All results below come from a machine-learned surrogate that estimates what the named method would give; none is a calculation or measurement. Some random noise has been added.

For a system consisting of the complex formed by a S-on-O substitution and an Au-on-Ti substitution (SO–AuTi) in anatase TiO2, the estimated hybrid DFT (HSE06) E_bind for neutral defects (positive = bound) is 1.3 eV.
For a single nickel interstitial at the junction of ScGe and Si(100) (remark: an idealized interface), the estimated DFT (r2SCAN) segregation energy (best interface site versus semiconductor bulk, negative values favour pile-up) is -1.3 eV.
Estimated DFT (r2SCAN) | Be(0001) deposited over an amount of boron equivalent to 1/4 ML on KBr(110) (remark: not checked against measurements) | work of separation | about 0.3 J/m2
What does estimated r2SCAN+rVV10 give for the relaxed film-substrate work of separation of Ag(111) deposited over a sheet density of 3.6e14 nitrogen atoms per cm² on B-ended TiB$_2$(0001) (remark: this method has passed no lab check, and failed one on pairs that react)? about 1.5 J/m2.
With estimated hybrid DFT (HSE06), the binding energy (positive if they attract) (between neutral defects) for a platinum atom occupying a zinc lattice site next to a tellurium atom occupying a sulfur lattice site (Pt_Zn–Te_S) in cubic ZnS is 0.76 eV.
The total binding energy (neutral cluster relative to all its separate neutral parts, positive if bound) that estimated hybrid DFT (HSE06) assigns to a vacancy with one Sb and one Mg on neighbouring lattice sites in diamond-cubic germanium is about 3.4 eV.
In the estimated r2SCAN+rVV10 description of Pd(111) bonded to α-cristobalite-type SiO$_2$(101) with fluorine at a coverage of 3/4 ML in between (remark: this method failed a lab check: a work of adhesion's change between two substrates), the relaxed film-substrate work of separation is about 0.94 J/m2.
When Mo(110) on Hf-ended SrHfO$_3$(101) with hydrogen at 13.6 atoms per nm² trapped beneath the film (remark: this method failed a lab check: a work of adhesion's change between two substrates) is treated with estimated r2SCAN+rVV10, the work of separation (relaxed, with the impurity staying on whichever surface gives the lower energy) is 0.59 J/m2.
The short answer is that the estimated DFT (r2SCAN) bulk-to-interface transfer energy (dopant energy at the best interface site minus that in the semiconductor) for the iron interstitial at an interface site in the ScRh$_3$/Si(110) stack (remark: an idealized interface) is -2.9 eV.
With exchange and correlation described by estimated hybrid DFT (HSE06), the binding energy (positive if they attract) (between neutral defects) for Se on N's site next to Ti on B's site in BN (F-43m) is 1.0 eV.
Estimated binding energy (positive if they attract) (between neutral defects) for the Ta(i)-Al(i) complex in zinc-blende SiGe (alloy with ordered site occupancy) (estimated hybrid DFT (HSE06)): 1.2 eV.
The pairing energy for neutral pair from neutral constituents (energy released on pairing) that estimated hybrid DFT (HSE06) assigns to a Li–Li defect pair (Li_{Ge}–Liᵢ) in zinc-blende Si₀.₅Ge₀.₅ (F4̄3m, #216, alloy with ordered site occupancy) is about 1.63 eV.
The work of separation (relaxed separated slabs minus the joined interface, per unit area, with the impurity on its preferred side) for a layer of Cu(111) on a substrate of B-ended ReB$_2$(0001) with 3/4 ML of boron sandwiched between them (remark: not checked against measurements), according to estimated DFT (r2SCAN), is about 2.0 J/m2.
If estimated DFT (r2SCAN) is used for phosphorus on a host lattice site at an interface site in the Mo$_3$Ge/Ge(111) stack (remark: an idealized interface), the resulting bulk-to-interface transfer energy (dopant energy at the best interface site minus that in the semiconductor) is about -1.76 eV.
Estimated hybrid DFT (HSE06) puts the total cluster binding energy for a cluster of three Zn and one P substituted next to a vacancy in diamond cubic elemental silicon (Fd-3m) (remark: all defects neutral) at 7.05 eV.
